Calculated results with some random noise added

The Sn–Sn complex (Sn_Zn–Sn_Zn) in wurtzite ZnO was studied in approximate DFT-HSE06, where its binding energy of the complex ((Sn_Zn-Sn_Zn)²⁺ formed from Sn_Zn¹⁺ + Sn_Zn¹⁺, positive means attraction) equals 0.39 eV.